Estimates, from a fitted model

Columns: ML-estimated high-frequency dielectric constant; ML-estimated average atomic volume [Å³ per atom]; ML-estimated formation enthalpy [eV/atom]; ML-estimated Debye temperature Θ_D [K]
Al0.95In0.05N: 4.27 10.7 -1.55 879
Pb1.83Mg0.6Nb1.4O6.39: 5.6 13.5 -2.30 337
Mg2Si0.1Sn0.9: 16.2 25 -0.25 358
TeP2S6: 6.0 25 -0.16 194
V4SnS8: 12.7 18.1 -1.00 350
Eu2AlP3O12: 3.14 12.0 -3.10 470
Y3GdO6 (No. 5): 3.68 15.1 -3.90 443
WSnMnO6: 4.51 11.8 -2.10 417
Tb0.4Sm1.6O3: 3.98 15.4 -3.79 380
GaCoCe3O7: 4.24 13.7 -3.09 379
Sr4CoF10: 2.11 14.7 -3.81 390
AlP0.03As0.97: 8.1 23 -0.60 395
Cd0.92Zn0.08O: 5.2 12.9 -1.36 341
Mn0.9Cu0.1O2: 8.0 10.0 -1.77 584
Te3Dy2MoS12: 7.6 24 -0.75 216
HgI4: 6.7 42 -0.17 90.4
CaCr2Se4: 8.1 22 -1.10 258
Pb1.83Mg0.5Nb1.5O6.39: 5.7 13.6 -2.32 328
lead tetrabromide (PbBr4): 4.84 36 -0.56 102
CI3: 5.2 36 0.33 110
ReH2AsO5: 3.47 12.4 -1.34 254
Cu2ZnSnS1.13Se2.87 (No. 82): 8.4 22 -0.52 259
MnGaO3: 4.65 10.3 -2.14 553
Hf2Ge3C5: 9.3 13.1 -0.09 431
Sn2Bi2Te4S (R-3m): 31.5 31 -0.33 162
Pb7Ga2Zn3O19: 5.4 13.3 -1.28 300
Si2.85Sn0.15N4: 4.06 10.9 -1.16 884
In0.83Ga0.17P: 9.3 24 -0.38 319
rubidium pentafluoroaluminate (Rb2AlF5): 1.83 17.7 -3.53 274
AlYbGe2S7: 5.1 23 -1.05 269
Cu0.6Ag0.4I: 4.64 30 -0.34 138
Co0.9Rh0.1F2: 2.37 11.8 -2.29 410